Surrogate-model predictions

{"formula": "BaNb7O9(001) (P4/mmm) covered by W(100) (Im-3m)", "xc": "ML-predicted r²SCAN+rVV10", "separation work [J/m^2]": 2.5}
{"formula": "Ca2AsI(10-14) (R-3m) covered by Co2MnGa(100) (Fm-3m)", "xc": "ML-predicted r²SCAN+rVV10", "remark": "this method failed a lab check: work of separation", "separation work [J/m^2]": 1.5}
{"formula": "ScVO4(101) (I41/amd) covered by ZnSe(110) (F-43m)", "xc": "ML-predicted r²SCAN+rVV10", "separation work [J/m^2]": 0.47}
{"formula": "ScGe(111) (Cmcm) covered by MoB2(10-11) (R-3m)", "xc": "ML-predicted r²SCAN+rVV10", "separation work [J/m^2]": 2.97}